ML-r2SCAN meta-GGA predicts that Y3CdInS7 (P63) (at 300 K) has a ρc_v of 1.73 MJ/(m³ K). ML-r2SCAN meta-GGA gives Ti6Pd5Ir (Immm) a T_vis of a 10 nm film of 29.2 %.